## VSn2 in Pmmm, (101) surface
ML-RPBE results
Ead of H using RPBE: -0.11 eV

## (001) MoCoIr2 surface in Cmcm, orthorhombic
an ML model of the study of adsorption in HSE06 (starting from r2SCAN's structures) results
Ead of O using HSE06: -0.50 eV

## (110) U3Ni3Sb4 surface in I-43d, cubic
ML-DFT (r2SCAN) results
ΔE_S* (r2SCAN): -2.32 eV

## (10-10) Mg10Ta3CoB9 surface in P-62c, hexagonal
an ML model of the study of adsorption in HSE06 (starting from r2SCAN's structures) results
Ead of H using HSE06: -0.89 eV

## Al4N5 in P6/mmm, (30-31) surface
ML-RPBE results
Ead of H using RPBE: -1.46 eV

## (101) LaThZrPtC surface in P-4, tetragonal
ML-DFT (r2SCAN) results
ΔE_H* (r2SCAN): -1.01 eV

## Tl14SiHg4Pt in Pban, (021) surface
an ML model of the study of adsorption in HSE06+D4 (starting from r2SCAN+rVV10's structures) results
HSE06+D4 adsorption energy of oxygen: 0.15 eV

## MgBeS2 in I-42d, (102) surface
an ML model of the study of adsorption in HSE06+D4 (starting from r2SCAN's structures) results
HSE06+D4 adsorption energy of sulfur: 0.50 eV

## (110) Pd2ZnAl surface in Fm-3m, cubic
ML-DFT (r2SCAN) results
adsorption energy of NH3 calculated with the r²SCAN functional: -0.81 eV

## (10-11) Ba2Cu2Si surface in R-3m, rhombohedral
ML-DFT (r2SCAN) results
ΔE_H* (r2SCAN): -0.66 eV

## (10-11) Zr3HgC2Sb2 surface in R-3m, rhombohedral
ML-RPBE results
Ead of H using RPBE: -0.24 eV

## (51-1) Pt8Zn2Sb surface in C2/m, monoclinic
ML-DFT (r2SCAN) results
ΔE_H* (r2SCAN): -0.62 eV

## SnAs2Si in I-42d, (102) surface
an ML model of the study of adsorption in HSE06+D4 (starting from r2SCAN's structures) results
HSE06+D4 adsorption energy of sulfur: -0.64 eV

## (130) ScCrB2 surface in Cmc21, orthorhombic
ML-RPBE results
Ead of H using RPBE: -1.06 eV

## (311) Hf2ZrGe2 surface in Cmmm, orthorhombic
an ML model of the study of adsorption in HSE06+D4 (starting from r2SCAN's structures) results
HSE06+D4 adsorption energy of hydrogen: -1.44 eV

## (20-21) Sr2LaZn6 surface in P6/mmm, hexagonal
an ML model of the study of adsorption in HSE06 (starting from r2SCAN's structures) results
HSE06 adsorption energy of CO: -1.06 eV

## (001) Sc2Zr17Cu6Ga3Si25S4 surface in Amm2, orthorhombic
ML-RPBE results
Ead of H using RPBE: 0.20 eV

## (114) NaLiUCoC14 surface in P4/mmm, tetragonal
an ML model of the study of adsorption in HSE06 (starting from r2SCAN+rVV10's structures) results
Ead of H using HSE06: -0.45 eV

## MgPd2Ga in I4/mmm, (111) surface
an ML model of the study of adsorption in HSE06+D4 (starting from r2SCAN's structures) results
HSE06+D4 adsorption energy of sulfur: -1.41 eV

## (11-23) Nb4In2TlCN surface in R3m, rhombohedral
ML-RPBE results
energy of adsorption of OH (GGA-RPBE): -1.28 eV

## (221) Sc6B2S surface in Cmmm, orthorhombic
ML-DFT (r2SCAN) results
ΔE_O* (r2SCAN): -3.88 eV

## (010) Ca2Zn3 surface in Cmce, orthorhombic
ML-DFT (r2SCAN) results
ΔE_Cl* (r2SCAN): -2.86 eV

## (100) Sr3Ru2Ga2 surface in P21/m, monoclinic
ML-RPBE results
energy of adsorption of CO (GGA-RPBE): -1.70 eV

## (20-1) Ag4Au3Ga surface in C2/m, monoclinic
an ML model of the study of adsorption in HSE06 (starting from r2SCAN's structures) results
Ead of F using HSE06: -0.09 eV